Calculated results with some random noise added

beta-Si3N4 [P63/m], B on Si's site next to C on Si's site
functional: approximate HSE
ε(+/0) − E$_{v}$: 0.2 eV